Machine-learning estimates, not calculations

Crystal  Theory  Remark  Work of separation [J/m²]
C (0001) [P63/mmc]/SrZn2P2 (0001) [P-3m1] junction  estimated r2SCAN+rVV10  this method failed a lab check: work of separation  0.35
Ni3P (110) [I-4]/KTbS2 (10-14) [R-3m] junction  estimated r2SCAN+rVV10  this method failed a lab check: work of separation  1.09